Surrogate-model predictions for real and hypothetical materials (not calculations)

At the ML-DFT-r2SCAN level, Al10 Au6 La3 Nb3 Ru1 (space group Pbam, no. 55) shows an elastic constant (C13) of 80 GPa.

At the ML-r²SCAN+U shifted to the HSE06 gap level, Co1 F6 Pt1 Rb1 (space group C2, no. 5) shows an onset of direct absorption at 1 per μm of 3.63 eV.

At the ML-DFT-r2SCAN level, Cu4 Mn9 Si11 (space group Cmmm, no. 65) shows a magnetisation of 0.012 T.

According to ML-DFT-r2SCAN, Ca2 Pd1 Sr1 Y1 (space group P4/mmm, no. 123) has a sunlight absorbed by an opaque piece of 39.5 %.

According to ML-DFT-r2SCAN, Ga3 Pt1 Sr1 (space group Pm-3m, no. 221) has an interband ε2 (1.5 eV) of 25.9.

According to ML-DD-r²SCANH, Cr1 P2 S8 Ti1 (space group P21/m, no. 11) has an excess of the least direct gap over the band gap by DD-r2SCANH of 0.041 eV.

At the ML-DFT-r2SCAN level, As1 Cl1 F3 Rb1 (space group P-1, no. 2) shows a cohesive energy of 3.55 eV/atom.

At the ML-DFT-r2SCAN level, Cu3 Mg9 N12 Na2 O38 (space group C2/c, no. 15) shows a volume of 10.7 Å³/atom.